All values below are estimates from a machine-learned model of what the named method would give, not calculations or measurements. Some random noise has been added.

Next is interstitial H and the O interstitial side by side in ZnSe (F-43m), where ML-HSE06 puts the association energy (energy released on pairing, with all species neutral) at 3.5 eV.
The value we adopt for the ML-r2SCAN+rVV10 work of separation after relaxation of an interface holding 13.4 atoms of C per square nanometre between Os(0001) and HfO2(101) (tetragonal zirconia structure) (remark: this method failed a lab check: a work of adhesion's change between two substrates) is about 1.3 J/m².
The ML-r2SCAN+rVV10 relaxed separation work for InTaO4(010) (wolframite structure) coated with Ag(111), with a sheet density of 6.0e14 O atoms per cm² at the boundary (remark: this method failed a lab check: a work of adhesion's change between two substrates) is about 1.04 J/m2.
The ML-r2SCAN value of the interfacial work of separation for Pd(001) on SnO2(101) (rutile structure) with a sheet density of 1.0e15 O atoms per cm² between them (remark: not checked against measurements) is 1.1 J/m2.
The ML-r2SCAN result for the best-site segregation energy (interface minus semiconductor interior) of the Au interstitial at the buried interface of Ta5Si3 (relaxed from COD 1528331)-covered Si(111) (remark: an idealized interface) is -1.65 eV.
